Machine-learning estimates, not calculations

| Formula | Theory | Remark | W_sep [J/m2] |
|---|---|---|---|
| titanium aluminide (001)/copper dialuminide (110) stack | ML-predicted r2SCAN+rVV10 | - | 4.06 |
| Fm-3m YSb(100) on Fm-3m Rb2SnCl6(100) | ML-predicted r2SCAN+rVV10 | this method failed a lab check: work of separation | 0.23 |
| MnGa(001)/tetracalcium trialuminate (100) stack | ML-predicted r2SCAN+rVV10 | this method failed a lab check: work of separation | 1.17 |
| hafnium diboride (101̄1)/rhodium(100) stack | ML-predicted r2SCAN+rVV10 | - | 4.97 |
| molybdenum(111)/terbium oxytelluride (103) stack | ML-predicted r2SCAN+rVV10 | this method failed a lab check: work of separation | 1.91 |
| HfW₂(100)/zinc monoarsenide (100) stack | ML-predicted r2SCAN+rVV10 | this method failed a lab check: work of separation | 3.67 |
| TiRu(111)/copper germanium telluride (101) stack | ML-predicted r2SCAN+rVV10 | - | 3.35 |
| LaPd₃(110)/gold(I) iodide (001) stack | ML-predicted r2SCAN+rVV10 | this method failed a lab check: work of separation | 1.01 |
| Cmcm Pd3Te2(021) on P-3m1 PdTe2(0001) | ML-predicted r2SCAN+rVV10 | - | 1.27 |
| titanium diboride (101̄2)/monoclinic gallium oxide (100) stack | ML-predicted r2SCAN+rVV10 | this method failed a lab check: work of separation | 1.79 |
| Fm-3m Au(110) on C2/m As2Te3(001) | ML-predicted r2SCAN+rVV10 | this method failed a lab check: work of separation | 1.06 |
| SrGa₄(103)/BaAl₂Te₄(100) stack | ML-predicted r2SCAN+rVV10 | this method failed a lab check: work of separation | 0.45 |
| tantalum nitride (112̄0) (P6̄m2)/TaNi₃(100) stack | ML-predicted r2SCAN+rVV10 | - | 4.68 |
| Fm-3m La(111) on R-3m Ti8C5(0001) | ML-predicted r2SCAN+rVV10 | - | 3.22 |
| R-3m MoB2(10-14) on Pmc21 AlGaN2(010) [wurtzite (10-10)] | ML-predicted r2SCAN+rVV10 | this method failed a lab check: work of separation | 2.43 |
| Fm-3m ZrN(100) on Cmcm ScGe(111) | ML-predicted r2SCAN+rVV10 | - | 1.91 |